Estimated by a model fitted to DFT

We ran ML-estimated HSE06 on Pt substituting for C next to a Si vacancy in 4H-SiC (remark: shallow levels aren't counted) and found that its position of the 0/-1 level above the VBM is 2.02 eV.

When interstitial Co next to interstitial O in o-HfO2 in Pca21 is calculated with ML-predicted HSE06 (remark: shallow levels aren't counted), the thermodynamic +1/0 level above the valence band is 2 eV.

When the 1NN complex of a vacancy left by a missing As atom with one Re atom in place of a host Ga atom in zinc-blende GaAs in F-43m is calculated with ML-HSE06 (remark: shallow levels aren't counted), the ε(-1/-2) − E_V is 1.28 eV.

We ran surrogate HSE06 on the Ge_Al-Cl_i pair in wurtzite AlN in P63mc (remark: shallow levels aren't counted) and found that its thermodynamic charge transition level (+2/+1) from the valence band is 2.46 eV.

We ran ML-estimated HSE06 on a nearest-neighbor pair of a Cr atom at an interstitial site and a vacancy on the Sn site in rutile SnO2 (remark: shallow levels aren't counted) and found that its +1/0 thermodynamic level (from VBM) is 1.4 eV.

When the Fe_In-C_i pair in zinc-blende InP is calculated with ML-predicted HSE06 (remark: shallow levels aren't counted), the location of ε(+1/0) above the valence band edge is 0.87 eV.

We ran surrogate HSE06 on Sc substituting for Hf next to the W_Hf substitutional defect in HfZrO4 in Pc (an ordered alloy) (remark: shallow levels aren't counted) and found that its transition level above valence band (-1/-2) is 4.85 eV.

When the first-neighbour pair formed by a single C interstitial and Cd on the Zn sublattice in wurtzite ZnO is calculated with ML-predicted HSE06 (remark: shallow levels aren't counted), the transition level above valence band (+2/+1) is 1.1 eV.

When a complex of Ga replacing an Al atom and a Mo atom occupying an Al site in theta-Al2O3 in C2/m is calculated with ML-predicted HSE06 (remark: shallow levels aren't counted), the 0/-1 charge-state transition energy above the VBM is 5.73 eV.

When Cu on the Mg sublattice adjacent to Be at an interstitial site in rock-salt MgO is calculated with estimated HSE06 (remark: shallow levels aren't counted), the +1/-1 ionization level above the VBM is 5.83 eV.

When a single C atom replacing Si with an extra K atom between lattice sites as its nearest neighbour in β-Si3N4 in P63/m is calculated with ML-predicted HSE06 (remark: shallow levels aren't counted), the thermodynamic charge transition level (+1/0) from the valence band is 3.14 eV.

When C at an O site paired with a Sn atom occupying a Cu site in Cu2O in Pn-3m is calculated with ML-estimated HSE06 (remark: shallow levels aren't counted), the 0/-1 level, VBM-referenced is 1.41 eV.